BaCeCs$_2$S$_4$ [Imma] by ML-r2SCAN+rVV10 -> effective mass of electrons 28 mₑ
(20$\bar{1}$)-oriented C$_{13}$H$_{16}$S$_5$ surface [P2$_1$] by ML-r2SCAN+rVV10 -> surface energy 0.10 J m-2
(31-1) NdCu2Sn2 surface [C2/m, monoclinic] by ML-RPBE -> RPBE adsorption energy of H 0.07 eV
ZrS$_3$ monolayer/Cd (10$\bar{1}$0) by ML-r2SCAN+rVV10 with HSE06 band edges (remark: this method failed a lab check) -> electron barrier height 0.05 eV
LiNd$_2$O$_{14}$RbTa$_4$ [Pm] by ML-r2SCAN (remark: without LO-TO splitting) -> highest Γ-point phonon frequency 932 1/cm
SnS$_2$ monolayer/AuAl$_2$ (111) by ML-r2SCAN+rVV10 -> W$_{ad}$ (unrelaxed) 3.06 J m-2
Cr$_3$MoO$_7$ [C222$_1$] by ML-r2SCAN -> rigidity modulus 114 GPa
Ac$_2$K$_3$Se$_6$Y [C2/m], vacant Y site (VY) by ML-DD-RSH-CAM (remark: further charges may be stable) -> (0/-1) CTL above the VBM 1.43 eV
Fe$_{13}$Sn$_3$ [Pm$\bar{3}$m] by ML-r2SCAN -> incompressibility 144 GPa
Cu$_5$S$_5$Se$_2$Te$_3$ [P$\bar{1}$] by ML-G0W0 with spin-orbit coupling -> predicted bandgap 0.61 eV
P$\bar{3}$m1 SnS$_2$ (0001) covered by P4$_2$/mnm GeO$_2$ (110) by ML-r2SCAN+rVV10 with HSE06 band edges -> valence band step from SnS$_2$ to GeO$_2$ -2.22 eV
Al$_4$O$_{22}$PSi$_6$Tl$_3$ [Cmc2$_1$] by ML-r2SCAN -> E$_f$ -2.75 eV/atom
a-Te$_{0.5}$S$_{0.25}$Si$_{0.25}$ by ML-r2SCAN+D3 (remark: a learned potential made the glass) -> energy of formation per atom -0.17 eV/atom
ReSi/6H-SiC (0001) contact by ML-r2SCAN with HSE06 band edges (remark: this method failed a lab check) -> electron barrier height 1.03 eV
(113)-oriented AsCuGeTi surface [P4/nmm] by ML-r2SCAN -> WF 4.54 eV
a-SiCaO$_x$N$_y$ (Si:Ca = 66:34, O:N = 21:79) by ML-r2SCAN with HSE06's shift (remark: a learned potential made the glass; this method failed a lab check) -> predicted Tauc band gap 4.47 eV
Cd$_{0.9375}$Mg$_{0.0625}$S$_{0.0625}$Se$_{0.9375}$/In$_{0.375}$Ga$_{0.625}$As$_{0.5}$Sb$_{0.5}$ heterostructure, coherently strained to (001)-oriented GaSb by ML-HSE06 + SOC (remark: this method failed a lab check) -> conduction band step from Cd$_{0.9375}$Mg$_{0.0625}$S$_{0.0625}$Se$_{0.9375}$ to In$_{0.375}$Ga$_{0.625}$As$_{0.5}$Sb$_{0.5}$ 0.05 eV
Ga$_{0.1875}$In$_{0.8125}$As/Al$_{0.5}$In$_{0.5}$P heterostructure, coherently strained to (001)-oriented InP by ML-HSE06 + SOC (remark: this method failed a lab check) -> conduction band step from In$_{0.8125}$Ga$_{0.1875}$As to In$_{0.5}$Al$_{0.5}$P 0.76 eV
antifluorite-structured Na$_2$O (111)/W (110) interface by ML-r2SCAN+rVV10 with HSE06 band edges -> electron barrier height 2.50 eV
Ba$_3$NP [Pm$\bar{3}$m] by ML-r2SCAN and r2SCAN+rVV10 -> static k value 94
bilayer of SnCl$_4$ by ML-r2SCAN+rVV10 (remark: this method failed a lab check) -> work of adhesion 0.174 J m-2
Ag$_2$BiCl$_6$K [R3] by ML-HSE06 -> predicted bandgap 3.86 eV
SrSnO$_3$/SrGe$_{0.25}$Ti$_{0.75}$O$_3$ heterostructure, coherently strained to (001)-oriented Ba$_{0.5}$Pb$_{0.5}$TiO$_3$ by an ML model of a dielectric-dependent hybrid + SOC (remark: this method failed a lab check) -> valence band step from SrTi$_{0.75}$Ge$_{0.25}$O$_3$ to SrSnO$_3$ -0.96 eV
P42/mnm MgF2(110) on Fm-3m GeTe(110) by ML-r2SCAN+rVV10 with HSE06 band edges -> valence band step from GeTe to MgF$_2$ -6.72 eV